A fitted model's guesses for materials that may not exist (not calculations):

crystal, space group, theory, electronic permittivity
PbBaGeO4, "P212121, No. 19", ML-DFT-HSE06, 3.74